Estimates for ideal, clean interfaces

cubic Nb3Sn(110)/hexagonal WB2(0001) by ML-r2SCAN+rVV10 → work of separation per unit area 4.85 J m⁻²
α-NdB3O6(10-1)/tetragonal PbTiO3(100) by ML-r2SCAN+rVV10 → work of separation per unit area 1.19 J m⁻²